Estimates for ideal, clean interfaces

1. Nb5N6 (10-10) on top of CdP2 (010): estimated r2SCAN+rVV10 (remark: this method failed a lab check: work of separation) work of separation 2.03 J/m²
2. WC (10-11) on top of CrB (111): estimated r2SCAN+rVV10 work of separation 4.3 J/m²
3. Os (0001)–MoO2 (100) interface: estimated r2SCAN+rVV10 (remark: this method has passed no lab check, and failed one on pairs that react) work of separation 2.13 J/m²
4. Fd-3m Ge(110) on Fm-3m CaF2(110): estimated r2SCAN+rVV10 work of separation 0.57 J/m²
5. TiAl (001) on top of AlP (110): estimated r2SCAN+rVV10 (remark: this method failed a lab check: work of separation) work of separation 3.21 J/m²
6. Co2MnSi (111) on top of NbSi2 (10-11): estimated r2SCAN+rVV10 work of separation 4.6 J/m²
7. MnSb (10-10) on top of NbGe2 (10-10): estimated r2SCAN+rVV10 work of separation 1.95 J/m²
8. ZrB2 (10-11) on top of Al (111): estimated r2SCAN+rVV10 work of separation 2.68 J/m²
9. CaF2 (110) on top of Sb2Te3 (0001): estimated r2SCAN+rVV10 work of separation 0.27 J/m²
10. P4/mmm NbIr(101) on I4/m Ta4N5(001): estimated r2SCAN+rVV10 work of separation 3.24 J/m²
11. TiSi2 (001) (Fddd) on top of GaAs (111)A: estimated r2SCAN+rVV10 (remark: this method failed a lab check: work of separation) work of separation 1.45 J/m²
12. P-421m AgYTe2(001) on P-421m BaS3(100): estimated r2SCAN+rVV10 work of separation 0.62 J/m²
13. InBi (001) on top of Ir2Si (100): estimated r2SCAN+rVV10 work of separation 2.55 J/m²
14. ZnTe (110) on top of RuAs2 (101): estimated r2SCAN+rVV10 work of separation 0.96 J/m²
15. P63/mmc Hf(10-10) on P4132 Ta3Al2C(100): estimated r2SCAN+rVV10 work of separation 4.79 J/m²
16. ZrSe3 (001) on top of t-ZrO2 (100): estimated r2SCAN+rVV10 work of separation 0.62 J/m²
17. P63/mmc NiAs(10-10) on Fd-3m Bi2Ir2O7(100): estimated r2SCAN+rVV10 work of separation 1.3 J/m²
18. TbMg (110) on top of TiTc (110): estimated r2SCAN+rVV10 work of separation 2.96 J/m²
19. ZrSi (010) on top of Er (10-10): estimated r2SCAN+rVV10 work of separation 2.9 J/m²
20. IrGe (001) on top of BaSe3 (101): estimated r2SCAN+rVV10 (remark: this method failed a lab check: work of separation) work of separation 1.02 J/m²
21. Pm-3m ScPd3(111) on I4/mcm Ta2Ni(110): estimated r2SCAN+rVV10 work of separation 4.4 J/m²
22. P63/mmc Sr(0001) on Fm-3m Al(100): estimated r2SCAN+rVV10 work of separation 1.55 J/m²
23. GdTaO4 (001) on top of BiO2 (100): estimated r2SCAN+rVV10 work of separation 0.77 J/m²
24. TaTe2 (20-1) on top of CuMnAs (100): estimated r2SCAN+rVV10 work of separation 0.97 J/m²